Surrogate-model predictions

α-Al2O3, Sr substituting for Al and Cu substituting for Al on neighbouring sites | ML-estimated HSE06 | binding energy of the complex formed via Cu_Al(0) + Sr_Al(-1) → Cu_Al–Sr_Al(-1): 0.85 eV
polar orthorhombic HfO2, manganese atom occupying a hafnium site next to a Ta_Hf substitution | ML-HSE06 | fixed-charge binding energy for Mn_Hf(+2) + Ta_Hf(+1) → Mn_Hf–Ta_Hf(+3): -0.15 eV
wurtzite GaN, nearest-neighbor pair of an extra, interstitial Ni atom and substitutional Mg on the Ga sublattice | ML-predicted HSE06 | binding energy for Mg_Ga(-1) + Ni_i(+2) → Mg_Ga–Ni_i(+1): 1.49 eV
rutile SnO2, Lu on Sn's site next to W on Sn's site | ML-estimated HSE06 | pair binding energy (Lu_Sn(-1) + W_Sn(+2) → Lu_Sn–W_Sn(+1)): 1.22 eV